# Values estimated by a neural network for possibly hypothetical materials (not first-principles results)

Task: estimate the ML-r²SCAN+U result for a (010) slab of TaAsO4 (Pnma).
Answer: surface energy σ 0.4 J/m²

Task: estimate the ML-DFT-r2SCAN result for a (001) slab of Zr-Ir-Au compound Zr3Ir2Au2 (I4/mmm).
Answer: surface energy σ 1.2 J/m²